Learned estimates of DFT results for possibly hypothetical materials (not calculations).

Crystal & Symmetry & System & Functional & Remark & Result \\
\hline
indium tungsten oxide In$_{6}$WO$_{12}$ & #148 & Y at the In position & an ML model of the study of a defect (r²SCAN, against HSE06's band edges) & further charges may be stable & E$_{form}$ (mid-gap Fermi level, growth conditions favoring the defect) 0.30 eV \\
indium aluminum phosphide InAl$_{3}$P$_{4}$ & #215 & Sn at the In position, under the most favorable growth conditions for the defect & ML-r²SCAN with HSE06 band edges & further charges may be stable & defect formation enthalpy with the Fermi energy at midgap -0.08 eV \\
PbTl$_{2}$GeS$_{4}$ & #14 & Tl-on-Pb antisite, under the most favorable growth conditions for the defect & ML-r²SCAN+rVV10 with HSE06 band edges & further charges may be stable & defect formation enthalpy with the Fermi energy at midgap -0.08 eV \\
strontium tungsten oxide Sr$_{7}$W$_{4}$O$_{19}$ & #12 & Nb at the W position & an ML model of the study of a defect (r²SCAN, against HSE06's band edges) & further charges may be stable & E$_{form}$ (mid-gap Fermi level, growth conditions favoring the defect) 0.60 eV \\
hafnium rhodium iridium arsenide Hf$_{2}$RhIrAs$_{2}$ & #6 & Ge at the As position, under the most favorable growth conditions for the defect & ML-r²SCAN with HSE06 band edges & further charges may be stable & defect formation enthalpy with the Fermi energy at midgap 0.10 eV \\
SnCdAsP & #24 & interstitial H atom & an ML model of the study of a defect (r²SCAN+rVV10, against HSE06's band edges) & further charges may be stable & E$_{form}$ (mid-gap Fermi level, growth conditions favoring the defect) 1.07 eV \\
CaSiTe$_{3}$ & #88 & Sn at the Te position, under the most favorable growth conditions for the defect & ML-r²SCAN with HSE06 band edges & further charges may be stable & defect formation enthalpy with the Fermi energy at midgap 1.94 eV \\
CaSiAs$_{2}$ & #122 & Ag at the Si position, under the most favorable growth conditions for the defect & ML-r²SCAN with HSE06 band edges & further charges may be stable & defect formation enthalpy with the Fermi energy at midgap 1.20 eV \\
zinc indium selenide Zn$_{3}$In$_{2}$Se$_{6}$ & #146 & Ce at the In position, under the most favorable growth conditions for the defect & ML-r²SCAN+rVV10 with HSE06 band edges & further charges may be stable & defect formation enthalpy with the Fermi energy at midgap 1.56 eV \\
SrGe2P2 & P42mc & B on P's site, in the growth that favours it most & ML-r²SCAN with HSE06 band edges & further charges may be stable & defect formation enthalpy with the Fermi energy at midgap 2.93 eV \\
copper tin molybdenum oxide Cu$_{6}$SnMoO$_{8}$ & #216 & Sn-on-Mo antisite, under the most favorable growth conditions for the defect & ML-r²SCAN with HSE06 band edges & further charges may be stable & defect formation enthalpy with the Fermi energy at midgap 2.10 eV \\
In7GaP8 & F-43m & Mg on Ga's site, in the growth that favours it most & ML-r²SCAN+rVV10 with HSE06 band edges & further charges may be stable & defect formation enthalpy with the Fermi energy at midgap 0.14 eV \\
Sc$_{4}$TeS$_{5}$ & #12 & Sc vacancy, under the most favorable growth conditions for the defect & ML-r²SCAN with HSE06 band edges & further charges may be stable & defect formation enthalpy with the Fermi energy at midgap 1.79 eV \\
Sr$_{2}$PF & #227 & P vacancy, under the most favorable growth conditions for the defect & ML-r²SCAN with HSE06 band edges & further charges may be stable & defect formation enthalpy with the Fermi energy at midgap 0.31 eV \\
magnesium gallium nitride Mg$_{3}$GaN$_{3}$ & #123 & O at the N position & an ML model of the study of a defect (r²SCAN, against HSE06's band edges) & further charges may be stable & E$_{form}$ (mid-gap Fermi level, growth conditions favoring the defect) -0.40 eV \\
molybdenum sulfide MoS$_{2}$ & #194 & Y at the Mo position & an ML model of the study of a defect (r²SCAN+rVV10, against HSE06's band edges) & further charges may be stable & E$_{form}$ (mid-gap Fermi level, growth conditions favoring the defect) 3.70 eV \\
gallium bismuth oxide GaBi$_{3}$O$_{6}$ & #2 & Ga self-interstitial & an ML model of the study of a defect (r²SCAN, against HSE06's band edges) & further charges may be stable & E$_{form}$ (mid-gap Fermi level, growth conditions favoring the defect) 1.99 eV \\
strontium calcium silicide SrCa$_{3}$Si$_{2}$ & #26 & Sr vacancy, under the most favorable growth conditions for the defect & ML-r²SCAN with HSE06 band edges & further charges may be stable & defect formation enthalpy with the Fermi energy at midgap 1.80 eV \\
GdVO$_{8}$Se$_{2}$ & #14 & vanadium self-interstitial, under the most favorable growth conditions for the defect & ML-r²SCAN with HSE06 band edges & further charges may be stable & defect formation enthalpy with the Fermi energy at midgap 3.68 eV \\
C$_{6}$H$_{6}$N$_{4}$ & #14 & Se at the H position & an ML model of the study of a defect (r²SCAN, against HSE06's band edges, with one trapped carrier's self-interaction removed) & further charges may be stable & E$_{form}$ (mid-gap Fermi level, growth conditions favoring the defect) 2.36 eV \\
ScSbO4 & P2/c & C on O's site, in the growth that favours it most & ML-r²SCAN with HSE06 band edges & further charges may be stable & defect formation enthalpy with the Fermi energy at midgap 5.07 eV \\
indium gallium phosphide In$_{3}$GaP$_{4}$ & #215 & vanadium at the Ga position, under the most favorable growth conditions for the defect & ML-r²SCAN with HSE06 band edges & further charges may be stable & defect formation enthalpy with the Fermi energy at midgap 1.27 eV \\
calcium gallium oxide CaGa$_{2}$O$_{4}$ & #62 & Nd at the Ca position & an ML model of the study of a defect (r²SCAN, against HSE06's band edges) & further charges may be stable & E$_{form}$ (mid-gap Fermi level, growth conditions favoring the defect) -0.47 eV \\
Bi$_{2}$BaB$_{4}$O$_{10}$ & #14 & S at the Bi position, under the most favorable growth conditions for the defect & ML-r²SCAN with HSE06 band edges & further charges may be stable & defect formation enthalpy with the Fermi energy at midgap 2.22 eV \\
Zn$_{2}$TeO & #12 & Te-on-O antisite, under the most favorable growth conditions for the defect & ML-r²SCAN with HSE06 band edges & further charges may be stable & defect formation enthalpy with the Fermi energy at midgap 1.40 eV \\
SrPTe$_{3}$ & #14 & S at the P position, under the most favorable growth conditions for the defect & ML-r²SCAN+rVV10 with HSE06 band edges & further charges may be stable & defect formation enthalpy with the Fermi energy at midgap 1.92 eV \\
Bi$_{3}$Hf$_{2}$N$_{7}$O$_{26}$ & #54 & Sc at the N position, under the most favorable growth conditions for the defect & ML-r²SCAN with HSE06 band edges & further charges may be stable & defect formation enthalpy with the Fermi energy at midgap 2.63 eV \\
tungsten telluride WTe$_{2}$ & #194 & Tm at the W position, under the most favorable growth conditions for the defect & ML-r²SCAN+rVV10 with HSE06 band edges & further charges may be stable & defect formation enthalpy with the Fermi energy at midgap 2.36 eV \\
In$_{2}$ZnSe$_{2}$S$_{2}$ & #1 & Al at the Zn position, under the most favorable growth conditions for the defect & ML-r²SCAN+rVV10 with HSE06 band edges & further charges may be stable & defect formation enthalpy with the Fermi energy at midgap -0.14 eV \\
W$_{2}$NCl$_{9}$ & #14 & interstitial H atom & an ML model of the study of a defect (r²SCAN+rVV10, against HSE06's band edges, with one trapped carrier's self-interaction removed) & further charges may be stable & E$_{form}$ (mid-gap Fermi level, growth conditions favoring the defect) -0.01 eV \\
Rb3ErO3 & C2/m & interstitial O, in the growth that favours it most & ML-r²SCAN with HSE06 band edges & further charges may be stable & defect formation enthalpy with the Fermi energy at midgap 0.83 eV \\
indium aluminum antimonide InAlSb$_{2}$ & #33 & interstitial H atom & an ML model of the study of a defect (r²SCAN+rVV10, against HSE06's band edges) & further charges may be stable & E$_{form}$ (mid-gap Fermi level, growth conditions favoring the defect) 1.65 eV \\